interface of ZnS with GaAs0.875P0.125 on Zn0.5Mg0.5S(001); ML-HSE06 with spin–orbit coupling (remark: this method failed a lab check); CBO (GaAs0.875P0.125 − ZnS): -0.07 eV
TaNi2 on an InAlAs2(001) substrate; ML-r²SCAN; interface energy per unit area: 1.01 J m-2
Sc2Ti2Ge2N (space group I4/mmm); ML-r²SCAN; incompressibility: 125 GPa
RbTe2O6(110) slab (space group Fd-3m); ML-PBEsol; WF: 5.43 eV
Ga3Tl(BO3)4 (space group C2); ML-r²SCAN; conduction-band effective mass: 0.57 m_0
HfRu4Sn3 (space group I4/mmm); ML-r²SCAN; ħω_p: 2.57 eV
BaMgDy4O8 (space group Pmc21); ML-PBE0; total (electronic + ionic) dielectric constant: 20.0
V2RuPt2 (space group C2/m); ML-r²SCAN; predicted band gap Eg: 0.00 eV